Every entry in this file is a machine-learned estimate of what the listed functional would return, not a calculated or measured result. Some random noise has been added.

Based on surrogate HSE06, the binding energy (separated minus paired, all defects neutral) for N at an interstitial site with one Li atom in an interstitial position as its nearest neighbour in zinc-blende GaSb is estimated at 1.3 eV.
Applied to GaP (F-43m) with the Mn-on-Ga substitution sitting right next to the Zn_Ga substitutional defect (remark: all defects neutral), surrogate HSE06 gives the defect-pair binding energy as 0.7 eV.
Next is a complex of interstitial Na and La at a site normally held by Zr at nearest-neighbour separation in HfZrO4, where surrogate HSE06 puts the pair binding strength (energy by which the neutral pair lies below its separate neutral constituents) at 4.8 eV.
Checked the surrogate HSE06 binding energy (drop in energy from two distant neutral defects to one neutral pair) for a vacancy on the Zn sublattice as a nearest neighbour of S at a site normally held by Te in ZnTe and got 0.2 eV.
For reference, the surrogate HSE06 pair binding energy (neutral charge states, negative if unbound) for the 1NN complex of the O monovacancy with Bi at a site normally held by Al in θ-Al2O3 is about 3.9 eV.
As for a complex of Cr at an interstitial site and an interstitial Na atom at nearest-neighbour separation in SrTiO3, the neutral complex binding energy with surrogate HSE06 comes out at 1.04 eV.
Surrogate HSE06 puts the binding energy for interstitial F with the P-on-O substitution as its nearest neighbour in SrTiO3 (I4/mcm) (remark: all defects neutral) at 2.1 eV.
With the surrogate HSE06 functional, the binding energy (energy released when two neutral defects form a neutral pair) for the As_N substitutional defect and a single Mn interstitial side by side in wurtzite GaN works out to 1.33 eV.
Estimated complex binding energy (sum of the two neutral formation energies minus that of the neutral pair) for the Mn interstitial adjacent to C occupying one O site in bixbyite Sc2O3 (surrogate HSE06): about 4.5 eV.
For reference, the surrogate HSE06 defect-defect binding energy for a complex of N substituting for C and W occupying one Si site at nearest-neighbour separation in 3C-SiC (remark: all defects neutral) is about 2.31 eV.
Estimated pairwise binding energy for interstitial Ni and Bi at a site normally held by O on neighbouring sites in hafnon, HfSiO4 (remark: all defects neutral) (surrogate HSE06): about 4.6 eV.
With the surrogate HSE06 functional, the pair stabilization energy (energy saved by combining two neutral defects into a neutral complex) for one Pt atom in place of a host W atom immediately neighbouring the V_Se defect in monolayer WSe2 works out to about 1.7 eV.
Entry for an empty O lattice site immediately neighbouring Sb substituting for O in rutile GeO2: surrogate HSE06 binding energy (energy released when two neutral defects form a neutral pair) = 1.8 eV.
Property: binding energy (drop in energy from two distant neutral defects to one neutral pair); system: Pd at an interstitial site as a nearest neighbour of the Cu_i defect in ZrO2 (P21/c); surrogate HSE06 value: about 0.5 eV.
Density functional theory with surrogate HSE06 puts the pairwise binding energy for As substituting for O in the first coordination shell of Cd on the Y sublattice in bixbyite Y2O3 (remark: all defects neutral) at 1.82 eV.
The value we adopt for the surrogate HSE06 binding energy (drop in energy from two distant neutral defects to one neutral pair) of a single N interstitial and an extra Pt atom between lattice sites side by side in cubic BN is 4.7 eV.
